Estimates from a network trained on simulations for known or invented materials (not simulated directly).

Within ML-DFT-HSE06, a native tellurium interstitial in rhombohedral Sc2Te2Se in R-3m, rhombohedral (remark: further charges may be stable) is found to have a charge-state transition level (+/0) under the CBM of 0.8 eV. Within ML-DFT-HSE06, a fluorine-for-sulfur substitution in argyrodite Ag8GeS6 (remark: further charges may be stable) is found to have a charge-state transition level (+/0) under the CBM of 0.0 eV. Within ML-r2SCAN with HSE06 band edges, a native yttrium interstitial in triclinic Zr3Y4Ca3B2O18 in P1, triclinic (remark: further charges may be stable) is found to have a charge-state transition level (+/0) under the CBM of 0.9 eV. Within ML-r2SCAN+rVV10 with HSE06 band edges, a silicon-for-aluminum substitution in tetragonal AlGaSb2 in P-4m2, tetragonal (remark: further charges may be stable) is found to have a charge-state transition level (+/0) under the CBM of 0.0 eV. A bismuth vacancy in monoclinic Bi3PaBa2 in C2/m, monoclinic was studied in ML-DD-RSH-CAM (remark: further charges may be stable), where its charge-state transition level (+/0) under the CBM equals 0.1 eV. Cl on O's site in SrO in Fm-3m was studied in ML-DD-RSH-CAM (remark: further charges may be stable), where its charge-state transition level (+/0) under the CBM equals 0.3 eV. A phosphorus vacancy in monoclinic Cd2Si2As3P in C2, monoclinic was studied in ML-r2SCAN with HSE06 band edges (remark: further charges may be stable), where its charge-state transition level (+/0) under the CBM equals 1.1 eV. A native phosphorus interstitial in monoclinic Al2GaP3 in Cc, monoclinic was studied in ML-r2SCAN with HSE06 band edges (remark: further charges may be stable), where its charge-state transition level (+/0) under the CBM equals 1.2 eV. A fluorine-for-oxygen substitution in monoclinic gallium orthotantalate (GaTaO4) in C2/c, monoclinic was studied in ML-DFT-HSE06 (remark: further charges may be stable), where its charge-state transition level (+/0) under the CBM equals 0.9 eV. Within ML-DFT-HSE06, V on Hf's site in RaHfN2 in P4/nmm (remark: further charges may be stable) is found to have a charge-state transition level (+/0) under the CBM of 1.0 eV. Within ML-DFT-HSE06, a holmium-for-zinc substitution in rhombohedral Zn4CaSe5 in R3m, rhombohedral (remark: further charges may be stable; 4f levels left out) is found to have a charge-state transition level (+/0) under the CBM of 0.0 eV. An oxygen-for-phosphorus substitution in monoclinic Sr3P14 in P21/c, monoclinic was studied in ML-DD-RSH-CAM (remark: further charges may be stable), where its charge-state transition level (+/0) under the CBM equals 1.0 eV. Pb on Bi's site in BaBi2B4O10 in P21/c was studied in ML-DFT-HSE06 (remark: further charges may be stable), where its charge-state transition level (+/0) under the CBM equals 3.7 eV. Interstitial H in InAlN2 in I-42d was studied in ML-DD-RSH-CAM (remark: further charges may be stable), where its charge-state transition level (+/0) under the CBM equals 0.1 eV. A selenium-for-phosphorus substitution in monoclinic gallium monophosphide (GaP) in P21/m, monoclinic was studied in ML-r2SCAN with HSE06 band edges (remark: further charges may be stable), where its charge-state transition level (+/0) under the CBM equals 0.1 eV. An indium-for-cadmium substitution in orthorhombic O2CdGeSe2S2 in Pmn21, orthorhombic was studied in ML-DFT-HSE06 (remark: further charges may be stable), where its charge-state transition level (+/0) under the CBM equals 0.6 eV.